Estimates, from a fitted model

Columns: ML-estimated fusion temperature [kelvins]; ML-estimated Debye temperature [kelvin]
Pd2Pb 1152, 179
TmCuGe2 1267, 304
SiCu2 1082, 382
Sb3S4 816, 207
SrSbF7 870, 276
IS 350, 117
Sr2Zn7Ge3P10 1373, 353
Gd2SeS2 1917, 255